ML estimates for possibly hypothetical materials

With ML-r2SCAN with HSE06 band edges, we obtain for F vacancy in BaSrF4 in Fdd2 (in the growth that favours it most) (remark: further charges may be stable) a defect formation energy at mid-gap of -2.1 eV.